# Machine-learning estimates for materials that may not exist (not simulated directly)

Calculations on v_O^0 in TiHf7O16 (P21212, #18) (O-rich growth conditions) with ML-r2SCAN yield a formation enthalpy of 5.96 eV.
With ML-r2SCAN, we obtain for v_Re^0 in ReMgPb2O6 (Fm-3m, #225) (Re-rich growth conditions) a formation enthalpy of 3.20 eV.